## NiSi2 deposited on 6H-SiC(0001)
ML-r²SCAN with HSE06 band edges results
remark: this method failed a lab check
electron barrier: 0.8 eV